Properties predicted by machine learning for possibly hypothetical materials

Ca2BeV3Ag3O12 (space group P21/c) / ML-r2SCAN / directionally averaged lattice thermal conductivity κl at 300 K for a monoisotopic composition (Peierls–Boltzmann equation, r2SCAN) 1.01 W m-1 K-1